These calculated values have been blurred a little, so none is exact

## bulk 2H-WS2, Re on W's site next to a vacancy of W
approximate HSE06 results
remark: the donor level of Re_W is probably too deep
charge-neutral pair binding energy: 1.35 eV